# Learned estimates of DFT results for materials that may not exist (not first-principles results)

- monoclinic In₃Ir₃N₁₅Ti₄Zr₂ in C2: ML-r2SCAN energy of the lowest non-ferromagnetic order relative to the ferromagnetic state -1 meV per magnetic atom
- monoclinic Ga₂Pd₄Sr₃ in C2/m: ML-r2SCAN stiffness matrix element C66 21.8 GPa